Machine-learning estimates, not calculations

compound & theory & separation work [J/m^2] \\
\hline
Fm$\bar{3}$m Co$_{2}$MnGa (110)/Fm$\bar{3}$m Ag (111) interface & ML-r2SCAN+rVV10 & 2.63 \\